Values estimated by a neural network for possibly hypothetical materials (not first-principles results):

Calculations on a-Bi-O-N (N/(N+O) = 0.38) with ML-r2SCAN+rVV10 (remark: a learned potential made the glass) yield a mass density (ρ) of 7.98 g/cm^3. With ML-r2SCAN, we obtain for a Ti3Sc/amorphous SiO2 stack (remark: a learned potential made the glass; this method failed a lab check) a gate electrode EWF of 3.47 eV. Calculations on TlSi2(AsO4)3 (space group Pmm2) with ML-r2SCAN yield a shear modulus of elasticity of 46.0 GPa. Calculations on Ge2Mg3Si2Yb2Zn2 (space group P4/nmm) with ML-r2SCAN yield a heat of formation of -0.45 eV/atom. With ML-r2SCAN+rVV10, we obtain for a-HfSrOx (Hf:Sr = 66:34) (remark: a learned potential made the glass) a modulus of elasticity in tension of 102 GPa. With ML-RPBE, we obtain for the (0 1 0) surface plane of Bi2Pt5Te (space group Pbam) a RPBE-calculated oxygen adsorption energy ΔE_O* of 1.65 eV. Calculations on a-SnSiZnOx (Sn:Si:Zn = 76:15:9) with ML-r2SCAN (remark: a learned potential made the glass) yield a low-frequency dielectric constant of 13.1. Calculations on amorphous Co–Cr–B alloy (87 at.% Co, 5 at.% Cr and 8 at.% B) with ML-r2SCAN (remark: a learned potential made the glass; the modulus is about 15% above a fully relaxed glass's) yield a modulus of elasticity in tension of 159 GPa. With ML-HSE06+SOC, we obtain for the interface of Si1−xGex (x = 0.75) with AlP on a (110) ZnS substrate (remark: this method failed a lab check) a ΔEc (AlP relative to Si0.25Ge0.75) of -0.19 eV. Calculations on O8RbU2Y (space group R-3m) with ML-r2SCAN (remark: without LO-TO splitting) yield an ω_max(Γ) of 753 cm^-1. With ML-r2SCAN, we obtain for the (01-11) surface plane of AlEr6Mg2 (space group P-3m1) an E_vac − EF of 3.29 eV. Calculations on Ga3Zr5 (space group P63/mcm) with ML-r2SCAN yield an estimated band-gap energy of 0.00 eV. Calculations on the interface of InAs with MgS0.5Se0.375Te0.125 on a (001) InP substrate with ML-HSE06+SOC (remark: this method failed a lab check) yield a ΔEv (InAs relative to MgS0.5Se0.375Te0.125) of 1.56 eV. Calculations on monolayer HfS2 on ZrN(100) with ML-r2SCAN+rVV10 with HSE06 band edges (remark: this method failed a lab check) yield an n-type SBH of 0.22 eV. With ML-r2SCAN+rVV10, we obtain for Ga3SSb3Se2Te4Zn7 (space group I212121) a heat of formation of -0.47 eV/atom. With ML-r2SCAN+rVV10, we obtain for a-GaSnZnOx (Ga:Sn:Zn = 45:42:13) (remark: a learned potential made the glass) a modulus of elasticity in tension of 124 GPa.